# Values estimated by a neural network for real and hypothetical materials (not first-principles results)

ML-r²SCAN run on WFeRh2Bi2 [Pmn21] finished: predicted bandgap = 0.00 eV
ML-r2SCAN+rVV10 with HSE06 band edges run on CuAu(101) on LaAlO3(11−20) (rhombohedral perovskite structure) finished: Schottky barrier to the conduction band = 1.83 eV
ML-r2SCAN, quasi-harmonic to first order run on SnCu3 [#64] finished: r2SCAN-calculated average linear thermal expansivity at T = 300 K = 19.2 ppm/K
ML-r2SCAN with HSE06 band edges run on ZrMo2/silicon(001) stack, with Mo segregated at the interface (remark: this method failed a lab check) finished: Schottky barrier to the conduction band = 0.34 eV
ML-r²SCAN run on amorphous SiO2/HfO2 with an oxide layer of 75% Na and 25% Al (remark: a learned potential made the glass; this method failed a lab check; the HfO2 is largely crystalline) finished: threshold voltage shift = -1.206 V
ML-r²SCAN run on RhSn/amorphous zirconia (remark: a learned potential made the glass) finished: unrelaxed work of adhesion = 0.53 J/m²
ML-r²SCAN run on chromium monoboride/AlGaN2(10-10) stack finished: energy per unit interface area = 3.09 J/m²
ML-r2SCAN+rVV10 with HSE06 band edges run on AgMg2GaS4 [#8], Al dopant on a Mg site (AlMg) (remark: further charges may be stable) finished: (+/0) level relative to the valence band maximum = 1.88 eV
an ML model of the study of a defect (r2SCAN, against HSE06's band edges) run on wurtzite-derived BeCN2, H interstitial (H_i) (remark: further charges may be stable) finished: E_form (mid-gap Fermi level, growth conditions favoring the defect) = 3.32 eV
ML-r²SCAN run on NASICON-type KSn2(PO4)3 finished: B_0 = 71 GPa
ML-HSE06 + SOC run on interface of germanium with Zn0.875Mg0.125Se, strained to GaAs (001) (remark: this method failed a lab check) finished: conduction band discontinuity ΔE_c (positive if higher in the second layer) = 0.08 eV
ML-r²SCAN run on Na5Cu4Si8Ni2P12 [Immm] finished: predicted bandgap = 0.00 eV
ML-r2SCAN+U run on Sr2Fe2GeO7 [P21], Sr and Ge on each other's sites, charge: 0 finished: energy required to interchange two atoms on nearby lattice sites = 4.04 eV
ML-HSE06 + SOC run on Al0.375Ga0.625As/Al0.9375Ga0.0625As on GaAs(110) (remark: this method failed a lab check) finished: valence band discontinuity ΔE_v (positive if higher in the first layer) = 0.33 eV
ML-r2SCAN with HSE06 band edges run on ScBO3 [#148], native O interstitial (O_i) (remark: further charges may be stable) finished: (+/0) level relative to the valence band maximum = 1.04 eV
ML-r²SCAN run on NaC2AlN4 [#7] finished: average lattice thermal conductivity κ_L at 300 K without isotope scattering (Boltzmann transport equation, r2SCAN) = 5.3 W/(m·K)